Values estimated by a neural network for possibly hypothetical materials (not simulated directly).

Calculations on CaZn/a-ZrO2 with ML-r2SCAN (remark: a learned potential made the glass) yield a work of adhesion Wad for rigid separation of 2.96 J/m2.